Predictions of a model fitted to DFT for materials that may not exist:

We ran ML-r2SCAN+rVV10 with HSE06 band edges on an Al_Si center in AgCuZnSiTe4 (I-4) (in the growth that favours it most) (remark: further charges may be stable) and found that its formation energy (charge -1, Fermi level at VBM) is 0.46 eV.

When interstitial H in BaSe (Fm-3m) (in the growth that favours it most) is calculated with ML-r2SCAN+rVV10 with HSE06 band edges (remark: further charges may be stable), the formation energy (charge -1, Fermi level at VBM) is 3.61 eV.

We ran ML-r2SCAN+rVV10 with HSE06 band edges on N on S's site in HfS2 (R-3m) (in the growth that favours it most) (remark: further charges may be stable) and found that its formation energy (charge -1, Fermi level at VBM) is 2.03 eV.

We ran ML-r2SCAN with HSE06 band edges on a N_O center in BaLa2PdO5 (P4/mbm) (in the growth that favours it most) (remark: further charges may be stable) and found that its formation energy (charge -1, Fermi level at VBM) is 5.14 eV.

We ran ML-r2SCAN with HSE06 band edges on Al vacancy in InAl3As4 (P-43m) (in the growth that favours it most) (remark: further charges may be stable) and found that its formation energy (charge -1, Fermi level at VBM) is 3.82 eV.

When a P_S center in Sr2ScGaS5 (Cmc21) (in the growth that favours it most) is calculated with ML-r2SCAN with HSE06 band edges (remark: further charges may be stable), the formation energy (charge -1, Fermi level at VBM) is 2.86 eV.

We ran ML-r2SCAN with HSE06 band edges on a Hf_i center in ZnHf(PO4)2 (C2/m) (in the growth that favours it most) (remark: further charges may be stable) and found that its formation energy (charge -1, Fermi level at VBM) is 11.83 eV.

We ran ML-r2SCAN with HSE06 band edges on N on O's site in SrZnO2 (Pnma) (in the growth that favours it most) (remark: further charges may be stable) and found that its formation energy (charge -1, Fermi level at VBM) is 4.42 eV.

When a S_As center in RbSi3As3 (Pnma) (in the growth that favours it most) is calculated with ML-r2SCAN+rVV10 with HSE06 band edges (remark: further charges may be stable), the formation energy (charge -1, Fermi level at VBM) is 2.79 eV.

We ran ML-r2SCAN+rVV10 with HSE06 band edges on a Si_Al center in MgAl2Se4 (R-3m) (in the growth that favours it most) (remark: further charges may be stable) and found that its formation energy (charge -1, Fermi level at VBM) is 2.59 eV.

We ran ML-r2SCAN+rVV10 with HSE06 band edges on a H_i center in Mg2CdSe3 (Cc) (in the growth that favours it most) (remark: further charges may be stable) and found that its formation energy (charge -1, Fermi level at VBM) is 3.96 eV.

When an Al_Mg center in CuMg2AlS4 (I-42m) (in the growth that favours it most) is calculated with ML-r2SCAN with HSE06 band edges (remark: further charges may be stable), the formation energy (charge -1, Fermi level at VBM) is 5.08 eV.